Estimates for ideal, clean interfaces

We ran surrogate r2SCAN+rVV10 on the I4/mmm Sr2TiO4 (001)/P21/m Bi2In4S9 (100) interface and found that its work per unit area to separate the interface into two free surfaces is 0.5 J/m².